Q: What does ML-r2SCAN+rVV10 with HSE06 band edges give for a CrSb(10-10)/MgAl2O4(110) Schottky contact (remark: this method failed a lab check)?
A: The barrier height ΦBn is 3.25 eV.

Q: What does ML-r2SCAN+rVV10 with HSE06 band edges give for a ThN(100)/cubic ZnS(111)A Schottky contact, lattice match 3 (remark: this method failed a lab check)?
A: The barrier height ΦBn is 0.82 eV.

Task: estimate the ML-r2SCAN+rVV10 with HSE06 band edges result for Fm-3m TiC(100) on Fm-3m LiCl(100), fit 2 (remark: this method failed a lab check).
Answer: barrier height ΦBn 4.35 eV

Task: estimate the ML-r2SCAN+rVV10 with HSE06 band edges result for Pm-3m RuAl(110) on Pmc21 AlInN2(100) [wurtzite (11-20)] (remark: this method failed a lab check).
Answer: barrier height ΦBn 0.66 eV

Q: What does ML-r2SCAN+rVV10 with HSE06 band edges give for a NiB(010)/Bi4Si3O12(100) Schottky contact (remark: this method failed a lab check)?
A: The barrier height ΦBn is 2.33 eV.

Task: estimate the ML-r2SCAN+rVV10 with HSE06 band edges result for a TbAs(100)/NaLuS2(0001) Schottky contact (remark: this method failed a lab check; 4f levels left out).
Answer: barrier height ΦBn 2.48 eV

Task: estimate the ML-r2SCAN+rVV10 with HSE06 band edges result for Pm-3m HfRu(110) on Cmcm La3TaO7(001) (remark: this method failed a lab check).
Answer: barrier height ΦBn 1.21 eV

Task: estimate the ML-r2SCAN+rVV10 with HSE06 band edges result for a TiAl3(112)/SrCu2O2(100) Schottky contact (remark: this method failed a lab check).
Answer: barrier height ΦBn 1.21 eV

Task: estimate the ML-r2SCAN+rVV10 with HSE06 band edges result for an Al(111)/ThOTe(001) Schottky contact (remark: this method failed a lab check).
Answer: barrier height ΦBn -0.24 eV

Q: What does ML-r2SCAN+rVV10 with HSE06 band edges give for a tetragonal MoO2(100)/KAlF4(102) Schottky contact (remark: this method failed a lab check)?
A: The barrier height ΦBn is 4.35 eV.

Q: What does ML-r2SCAN+rVV10 with HSE06 band edges give for Pmmn Ag3Sn(100) on Pbam Pb3O4(110) (remark: this method failed a lab check)?
A: The barrier height ΦBn is 0.17 eV.

Q: What does ML-r2SCAN+rVV10 with HSE06 band edges give for a RhSi(111)/CuScS2(11-20) Schottky contact (remark: this method failed a lab check)?
A: The barrier height ΦBn is 0.91 eV.

Q: What does ML-r2SCAN+rVV10 with HSE06 band edges give for a W5Si3(110)/BeS(110) Schottky contact (remark: this method failed a lab check)?
A: The barrier height ΦBn is 1.53 eV.

Q: What does ML-r2SCAN+rVV10 with HSE06 band edges give for a Zr5Al3C(10-10)/Cu2ZnSnSe4(100) Schottky contact (remark: this method failed a lab check)?
A: The barrier height ΦBn is 0.01 eV.

Task: estimate the ML-r2SCAN+rVV10 with HSE06 band edges result for a NbAs(001)/BaTe(100) Schottky contact (remark: this method failed a lab check).
Answer: barrier height ΦBn 0.19 eV

Q: What does ML-r2SCAN+rVV10 with HSE06 band edges give for a ZrSiS(001)/trigonal La2O3(01-11) Schottky contact (remark: this method failed a lab check)?
A: The barrier height ΦBn is 3.21 eV.